Surrogate-model predictions

Crystal, System, Functional, Pairing energy (isolated defects minus complex) for (In(Hf)–Ni(Hf))^{-4} formed from In(Hf)^{-1} + Ni(Hf)^{-3} [eV]
monoclinic HfO2, In–Ni complex (In(Hf)–Ni(Hf)), estimated HSE06, -0.4